These calculated values have been blurred a little, so none is exact.

Applied to the vacancy-Si pair (V<sub>B</sub>–Si<sub>B</sub>) in hexagonal BN (remark: v_B can rearrange into a lower defect), approximate DFT-HSE06 gives the binding energy E<sub>b</sub> (neutral defects, positive means attraction) as about 3.95 eV.
In approximate DFT-HSE06, the binding energy E<sub>b</sub> (neutral defects, positive means attraction) associated with In on Ge's site next to Sb on Ge's site in diamond-cubic Ge (Fd-3m) is about 0.82 eV.
Next is the H-vacancy pair (H<sub>i</sub>–V<sub>B</sub>) in h-BN (remark: v_B can rearrange into a lower defect), where approximate DFT-HSE06 puts the binding energy E<sub>b</sub> (neutral defects, positive means attraction) at about 5.39 eV.
Note on the H-vacancy pair (H<sub>i</sub>–V<sub>O</sub>) in cubic Y<sub>2</sub>O<sub>3</sub> (remark: the atom fills the vacancy): binding energy E<sub>b</sub> (neutral defects, positive means attraction) with approximate DFT-HSE06 is 3.38 eV.
Density functional theory with approximate DFT-HSE06 puts the binding energy E<sub>b</sub> (neutral defects, positive means attraction) for Ge on Zr's site next to La on Zr's site in monoclinic ZrO2 (P21/c) at 1.18 eV.
Applied to the Ga-Ga pair (Ga<sub>Mg</sub>–Ga<sub>Mg</sub>) in MgO, approximate DFT-HSE06 gives the binding energy E<sub>b</sub> (neutral defects, positive means attraction) as 0.70 eV.
If approximate DFT-HSE06 is used for B on Si's site next to a vacancy of N in β-Si3N4 (P63/m), the resulting binding energy E<sub>b</sub> (neutral defects, positive means attraction) is about 4.28 eV.
Next is the P-P pair (P<sub>Si</sub>–P<sub>Si</sub>) in Si, where approximate DFT-HSE06 puts the binding energy E<sub>b</sub> (neutral defects, positive means attraction) at about 0.33 eV.
Within the approximate DFT-HSE06 approximation, the binding energy E<sub>b</sub> (neutral defects, positive means attraction) for the vacancy-F pair (V<sub>Zn</sub>–F<sub>O</sub>) in ZnO takes the value about 3.4 eV.
The binding energy E<sub>b</sub> (neutral defects, positive means attraction) that approximate DFT-HSE06 assigns to the Cl-Al pair (Cl<sub>Se</sub>–Al<sub>Zn</sub>) in ZnSe (remark: the host may rearrange around Al_Zn–Cl_Se(0)) is about 0.14 eV.
The approximate DFT-HSE06 prediction for the binding energy E<sub>b</sub> (neutral defects, positive means attraction) of C on Al's site next to N on O's site in α-Al2O3 (R-3c) is 4.96 eV.
This section concerns Mg on In's site next to O on P's site in zinc-blende InP (F-43m), whose binding energy E<sub>b</sub> (neutral defects, positive means attraction) in approximate DFT-HSE06 is 2.40 eV.
